Machine-learning estimates, not calculations

Fm-3m GeTe(100) on P213 RuSi(100) by ML-estimated r2SCAN+rVV10 -> interfacial work of separation 1.9 J/m²